Machine-learning estimates, not calculations

According to surrogate r2SCAN+rVV10, P4/mbm Hf3Si2(100) on P42/nmc Nb4O5(100) has a work of interfacial separation of 3.9 J/m^2.
At the surrogate r2SCAN+rVV10 level, SnSb2Te4 (0001) [R-3m] on Ba3As2O8 (01-12) [R-3m] shows a work of interfacial separation of 0.32 J/m^2.